Approximate values: calculated results with some random noise added.

Approximate r²SCAN | Al in place of Ge or Si at the interface of Ge on Si(001) (0.84×10¹⁴ per cm²) | segregation energy relative to bulk silicon | -0.5 eV
For the gallium nitride/In₀.₀₆₂₅Al₀.₆₈₇₅Ga₀.₂₅N heterojunction, pseudomorphic on GaN(0001) (remark: this method failed a lab check: barrier for holes), we find the approximate HSE06+SOC barrier height for holes going from GaN to In₀.₀₆₂₅Al₀.₆₈₇₅Ga₀.₂₅N to be 0.4 eV.
At the approximate HSE06 level, the E_b (neutral defects, isolated defects minus complex) for a substitutional boron impurity at the silicon site complexed with a substitutional phosphorus impurity at the silicon site in sinoite (disilicon dinitride oxide) is about 5.3 eV.
Approximate r²SCAN+rVV10 with HSE06 band edges puts the barrier height for electrons going from PtSeTe to ZrSe₂ for a vertical zirconium diselenide/PtSeTe heterostructure of monolayers (remark: unreliable, as it has next to no gap) at -1.4 eV.
Approximate HSE06 puts the E_b ((C_O–Ga_Si) (q = -3) formed from C_O (q = -2) + Ga_Si (q = -1), isolated defects minus complex) for a substitutional carbon impurity at the oxygen site complexed with a substitutional gallium impurity at the silicon site in alpha-quartz silicon dioxide (remark: C_O–Ga_Si(-3) may not be converged; C_O–Ga_Si can rearrange into a lower defect) at about -1.30 eV.
Estimated E_b ((Y_Al–Y_Al) (q = -1) formed from Y_Al (q = 0) + Y_Al (q = 0) + e⁻, isolated defects minus complex) for a substitutional yttrium impurity at the aluminum site complexed with a substitutional yttrium impurity at the aluminum site in wurtzite aluminum nitride (P6₃mc) (approximate HSE06): 0.2 eV.
According to approximate HSE06+SOC, the segregation energy with respect to a bulk site for As substituting for Ge in the amorphous layer at the Ti₀.₃₃(Si,Ge)0.67/Si₀.₅Ge₀.₅ interface (site 5, coordinated by 3 Ti, 2 Ge and 1 Si, sample 4) equals about -1.44 eV.
Result for Mn in the Pt matrix (T = 700 K), approximate r²SCAN level, free energy of solute segregation to grain boundaries: -0.02 eV.
Approximate r²SCAN puts the segregation energy relative to bulk silicon for the oxygen interstitial defect at the interface formed by Si₀.₅Ge₀.₅ on the (110) face of silicon (0.6×10¹⁴ atoms/cm²) (remark: the alloy is an ordered stand-in) at about -0.20 eV.
What does approximate r²SCAN give for the segregation energy at the most favorable site of Br in the Ru matrix (T = 500 K)? -2.14 eV.
This section concerns Tc in the Cu matrix (T = 500 K), whose free energy of solute segregation to grain boundaries in approximate r²SCAN is about -0.38 eV.
The segregation energy with respect to a bulk site that approximate r²SCAN (VASP, relaxed, k points: 3) assigns to substitutional Se on Ge site 8 of plane 5, with 1 Ge and 3 Si nearest neighbors, in wide sample 3 of an amorphous Ti₀.₅₀(Si,Ge)0.50 contact to Si₀.₅Ge₀.₅ is -0.8 eV.
According to approximate HSE06, the (0 0 1) in-plane migration barrier for interstitial hydrogen (Hᵢ) diffusion in 4H-silicon carbide (1- charge state) equals 2.40 eV.
